Surrogate-model predictions

We ran ML-estimated r2SCAN+rVV10 on Mo₃B₂(110) on a TaMoN(001) substrate and found that its interfacial work of separation is 3.2 J m-2.